junction between PbSn₀.₅Ti₀.₅O₃ and LaGaO₃ (substrate: LaAl₀.₂₅Sc₀.₇₅O₃(001)) by an ML model of a dielectric-dependent hybrid+SOC (remark: this method failed a lab check) -> hole barrier from the first layer into the second 0.8 eV
β-Al1.5In0.5O3/β-AlIn0.25Ga0.75O3 on β-AlGaO3(010) by an ML model of a dielectric-dependent hybrid+SOC (remark: this method failed a lab check) -> hole barrier from the first layer into the second -0.1 eV
junction between PbHfO₃ and K₀.₅Na₀.₅SbO₃ (substrate: LaGaO₃(001)) by an ML model of a dielectric-dependent hybrid+SOC (remark: this method failed a lab check) -> hole barrier from the first layer into the second 1.6 eV
CaZrO3/Ca0.5Pb0.5SnO3 on KSbO3(001) by an ML model of a dielectric-dependent hybrid+SOC (remark: this method failed a lab check) -> hole barrier from the first layer into the second -1.2 eV
β-Al0.25In0.25Ga1.5O3/β-Al1.5In0.25Ga0.25O3 on β-AlGaO3(001) by an ML model of a dielectric-dependent hybrid+SOC (remark: this method failed a lab check) -> hole barrier from the first layer into the second 0.3 eV
junction between Sr₀.₅Pb₀.₅Hf₀.₇₅Sn₀.₂₅O₃ and LaScO₃ (substrate: SrTiO₃(001)) by an ML model of a dielectric-dependent hybrid+SOC (remark: this method failed a lab check) -> hole barrier from the first layer into the second 0.7 eV
junction between Sr₀.₅Ca₀.₅SnO₃ and NaTa₀.₅Sb₀.₅O₃ (substrate: K₀.₅Na₀.₅TaO₃(001)) by an ML model of a dielectric-dependent hybrid+SOC (remark: this method failed a lab check) -> hole barrier from the first layer into the second -0.1 eV
Sr0.5Ca0.5SnO3/BaTiO3 on BaSnO3(001) by an ML model of a dielectric-dependent hybrid+SOC (remark: this method failed a lab check) -> hole barrier from the first layer into the second -0.9 eV